# Output of a DFT surrogate for possibly hypothetical materials (not simulated directly)

- CoIr3 [Pm-3m]: ML-PBEsol electron-phonon resistivity at 300 K 15.3 μΩ cm